Surrogate-model predictions

Pm-3m HoTl(111) on P-3m1 PtSe2(0001) by estimated r2SCAN+rVV10 => W_sep 1.99 J/m^2
Fm-3m Pd(110) on R-3c LaCuO3(10-14) by estimated r2SCAN+rVV10 => W_sep 2.24 J/m^2
Ag(111) bonded to Ta-terminated 211 MAX-structured Ta2AlC(0001) by estimated r2SCAN+rVV10 (remark: this method has passed no lab check, and failed one on pairs that react) => W_sep 3.14 J/m^2
SrHfO3(001) on AlInP2(112) [zincblende (110)] by estimated r2SCAN+rVV10 => W_sep 1.62 J/m^2